ML estimates for real and hypothetical materials

Calculations on CaZnOS (P3m1) with ML-r2SCAN yield a θD of 398 K. With ML-r2SCAN, we obtain for SmMg5Pd2 (Immm, No. 71) a θD of 263 K.